Properties predicted by machine learning for materials that may not exist (not first-principles results).

amorphous Si50Al27Ti23 oxide
functional: ML-HSE06
remark: a learned potential made the glass
predicted E_gap (incl. tail states): 4.44 eV